A fitted model's guesses (not calculations).

crystal	space group	system	theory	solution energy E_sol (elemental solute reference) [eV]
Sn	I4_1/amd	dilute limit of P doping	ML-r²SCAN	0.60
α-W	-	dilute limit of Pd doping	ML-r²SCAN	1.48
Bi	R-3m	dilute limit of S doping	ML-r2SCAN+rVV10	0.30
face-centered cubic Al	-	dilute limit of Be doping	ML-r²SCAN	0.38